Neither calculated nor measured, every value below is a machine-learned model's estimate of what the named method would find. Some random noise has been added.

For a vacancy whose nearest neighbours include two N and one Ga in Ge (Fd-3m), ML-estimated HSE06 gives the total complex binding energy (summed formation energies of the neutral constituents minus that of the neutral cluster) as 4.3 eV.
Entry for the Ni_Si substitutional defect and a single Re atom replacing Si on neighbouring sites in silicon (remark: all defects neutral): ML-estimated HSE06 pairwise binding energy = 0.60 eV.
The value we adopt for the ML-estimated HSE06 pair binding energy of interstitial Zr next to one N atom in an interstitial position in GaAs (remark: all defects neutral) is 3.0 eV.
If you need the relaxed separation energy per unit area for an overlayer of Ir(111) on MoB2(01-12) (rhombohedral MoB2 structure) with 2/3 ML of Cl at the buried interface (remark: not checked against measurements), ML-estimated r2SCAN gives about 0.4 J/m².
